Estimated by a model fitted to DFT

Within ML-HSE06, a complex of a cadmium atom occupying a hafnium site and lutetium substituting for hafnium in monoclinic HfO2 (P21/c) is found to have a binding energy when E_F lies at the conduction band's bottom of -0.33 eV.
Within estimated HSE06, the Cl interstitial next to the Si monovacancy in 4H-SiC is found to have a neutral complex dissociation energy of 5.77 eV.
Within ML-HSE06, La on Al's site next to Nb on Al's site in α-Al2O3 is found to have a binding energy (attraction positive) for La_Al(+1) + Nb_Al(+2) → La_Al–Nb_Al(+3) of -0.23 eV.
The first-neighbour pair formed by Ta on the Zr sublattice and the B_Zr substitutional defect in m-ZrO2 was studied in ML-HSE06, where its binding energy, neutral complex from neutral partners equals 3.96 eV.